Formula & Symmetry & Theory & Im ε$_{inter}$ at ħω = 3 eV \\
\hline
V4Ni3Co & Pmmm & ML-r2SCAN meta-GGA & 23.7 \\
IrNb$_{2}$Ti & #131 & ML-r2SCAN meta-GGA & 16.8 \\
Ag$_{4}$Cu$_{2}$Ga$_{6}$Sn$_{3}$Ti$_{13}$ & #8 & ML-r2SCAN meta-GGA & 13.3 \\
Ni6IrB2 & Immm & ML-r2SCAN meta-GGA & 11.4 \\